Estimates, from a fitted model

For each compound: ML-estimated bulk modulus B [GPa]; ML-estimated melting temperature [kelvins]; ML-estimated formation enthalpy [eV/atom]; ML-estimated room-temperature thermal conductivity [W/(cm K)]; ML-estimated atomic volume [Å³]
CePt3 (No. 221): 170 2000 -0.93 0.059 17.74
MgFeO2: 150 2100 -2.29 0.080 9.91
Hf2O: 190 2700 -1.94 0.228 15.24
Ce2ZrSb24Ir10: 110 1600 -0.51 0.0295 23.0
Ti0.5Ta0.5C0.98: 290 3600 -0.93 0.416 10.64
Eu0.9Sr0.1: 12 1100 -0.10 0.0108 47.3
BaY2Al9: 66 1600 -0.41 0.197 21.4
AlC0.1N0.9Ti2 (No. 194): 170 2300 -1.17 0.293 13.00
SrFe0.85Mn0.15O2.5: 130 1700 -2.46 0.0391 13.14
Cs2Ag17Rh3S14: 49 1100 -0.31 0.00286 20.8
CeRu4Ge12: 130 1400 -0.35 0.0271 17.01
Cs5Mo8VH6O32: 26 850 -1.96 0.0114 15.98
Fe(BrO3)3: 33 580 -0.25 0.0247 14.77
TaS (tantalum monosulfide): 190 2200 -0.92 0.252 15.57
Ba3CoIrO6: 110 1600 -2.23 0.0171 15.49
Ti5PtSb3: 120 1900 -0.72 0.0388 18.43